amorphous Ca–Ti–Fe alloy (69 at.% Ca, 18 at.% Ti and 13 at.% Fe) was studied in ML-r2SCAN (remark: a learned potential made the glass), where its average bond length d$_{avg}$ equals 3.532 Å.
Fm-3m Al(110) on Pa-3 RuTe2(110) was studied in ML-r2SCAN+rVV10, where its minimum interfacial distance equals 2.50 Å.
Within ML-r2SCAN+rVV10, Fr2CrRbCl6 (Fm-3m) is found to have a predicted smallest direct band-gap energy E$_g$,dir of 2.90 eV.
Within ML-r2SCAN, CuAlBr4 (P-42c) is found to have a total IR intensity of 830 km/mol.
Within ML-r2SCAN+rVV10, Cd2Sb4WO13F4 (C2/c) is found to have a second-order elastic constant C$_{66}$ of 53.4 GPa.
Zn$_6$CuRh (No. 25) was studied in ML-r2SCAN, where its free-carrier plasma energy without interband screening equals 6.33 eV.
Zr$_6$K$_2$O$_{13}$ (No. 12) was studied in ML-r2SCAN, where its predicted smallest direct band-gap energy E$_g$,dir equals 4.69 eV.
amorphous Si66Mg34 oxynitride with 20% N was studied in ML-r2SCAN+rVV10 (remark: a learned potential made the glass), where its average bond length d$_{avg}$ equals 1.807 Å.
Within ML-r2SCAN+rVV10, MnIn2GaS2 (P6/m) is found to have a free-carrier plasma energy without interband screening of 2.42 eV.
SnPb$_5$S$_6$ (No. 12) was studied in ML-r2SCAN+rVV10 shifted to the HSE06 gap, where its energy at which direct absorption first reaches 1 per micrometre equals 0.76 eV.
Within ML-r2SCAN, RbH$_3$FNO$_4$ (No. 33) is found to have an effective LO phonon energy ħω_LO of 33.6 meV.
Pb$_3$Fe$_3$Na$_4$O$_{12}$Br (No. 218) was studied in ML-r2SCAN, where its vibrational Helmholtz free energy at 600 K equals -90 meV per atom.
NbSnNi$_{14}$ (No. 123) was studied in ML-r2SCAN, where its ε″ (interband, 1.5 eV) equals 38.6.
BiLa$_3$S$_6$ (No. 148) was studied in ML-r2SCAN+rVV10 shifted to the HSE06 gap, where its birefringence Δn at 589 nm equals 0.067.
Within ML-r2SCAN with HSE06 band edges, a Vac$_{\mathrm{Cl}}$ center in GaCl$_3$ (No. 167) (optimal growth conditions for forming the defect) (remark: further charges may be stable) is found to have a formation energy at the VBM for charge state 0 of 1.51 eV.
Within ML-HSE06, an As$_{\mathrm{In}}$ center in In$_4$CdP$_4$Se (No. 160) (remark: further charges may be stable) is found to have a donor ionization energy (0/+1) of 0.36 eV.
LiRbTeO$_4$ (No. 82) was studied in ML-r2SCAN, where its maximum g$_{33}$ over all directions equals 186 mV m/N.
a ScIr contact on BeTe(110) was studied in ML-r2SCAN with HSE06 band edges (remark: this method failed a lab check), where its p-type Schottky barrier height equals 0.89 eV.
Within ML-r2SCAN+rVV10, TlK$_5$Br$_6$ (No. 12) is found to have a Debye temperature (Θ$_D$) of 160 K.
Within ML-r2SCAN, InIrSc (No. 189) is found to have a vibrational Helmholtz free energy at 100 K of 20.0 meV per atom.
Be$_2$CrC$_2$ (No. 194) was studied in ML-r2SCAN, where its abs(P(E$_F$)) equals 0.4 %.
Within ML-r2SCAN, CoSc$_2$Sb$_3$ (No. 194) is found to have a T$_{lum}$ (film thickness 10 nm) of 23.3 %.
Ti$_5$HfC$_3$ (No. 12) was studied in ML-r2SCAN, where its second-order elastic constant C$_{13}$ equals 97 GPa.
F2InO8P2V (P-1, No. 2) was studied in ML-r2SCAN+U, where its vibrational Helmholtz free energy at 1000 K equals -166 meV per atom.
W$_3$Mn$_5$U$_2$Rb$_6$O$_{26}$ (No. 143) was studied in ML-r2SCAN+U, where its maximum local spin magnetic moment μ$_{spin}$ within a sphere equals 3.74 μB.
Ca$_2$Tl$_2$Te$_3$ (No. 166) was studied in ML-r2SCAN+rVV10 and r2SCAN, where its polaron binding energy E$_{pol}$ (electron) equals 25 meV.
Within ML-r2SCAN, CoNiSbGa (No. 216) is found to have an ε″ (interband, 1.5 eV) of 19.7.
Within ML-r2SCAN with HSE06 band edges, N on Se's site in Cu2Al2TeSe3 (C2) (remark: further charges may be stable) is found to have a transition level ε(-1/0) measured down from the CBM of 2.02 eV.
Within ML-r2SCAN, GaAu$_3$La$_4$ (No. 25) is found to have a Poisson's ratio (μ) of 0.392.
Within ML-r2SCAN+rVV10, rock salt-type TiC(001) with an Ir(111) overlayer (remark: this method failed a lab check) is found to have a contact angle of 77 deg.
Pd$_3$MgLa$_2$Ge$_4$ (No. 115) was studied in ML-r2SCAN, where its lightness (L*) equals 73.9.
MnAsO$_4$ (No. 157) (at T = 300 K) was studied in ML-r2SCAN+U, where its 100 × κ$_C$/(κ$_P$ + κ$_C$) equals 5.4.